Predictions of a model fitted to DFT for materials that may not exist (not first-principles results)

Sc5Zr3 (Pmm2) by ML-r2SCAN meta-GGA -> mean atomic volume 24.3 Å3/atom